In place of calculations or measurements, all entries below give a machine-learned model's estimate of what the named method would yield. Some random noise has been added.

For the binding energy (energy released when two neutral defects form a neutral pair) for the 1NN complex of Ru at an interstitial site with an extra Zr atom between lattice sites in anatase TiO2, the ML-HSE06 value is 0.7 eV.
For the nearest-neighbour configuration of an extra Li atom on the monolayer and an extra S atom on the monolayer in monolayer MoSe2 (remark: all defects neutral), we find the ML-HSE06 binding energy to be 1.7 eV.
Evaluating the pair binding energy for a single Ni interstitial and one Hf atom in place of a host Be atom in adjacent positions in the BeO (P63mc) lattice (remark: all defects neutral) with ML-HSE06 gives 0.79 eV.
For the Ni_Al substitutional defect as a nearest neighbour of H substituting for O in θ-Al2O3, we find the ML-HSE06 pair binding strength (energy by which the neutral pair lies below its separate neutral constituents) to be 1.5 eV.
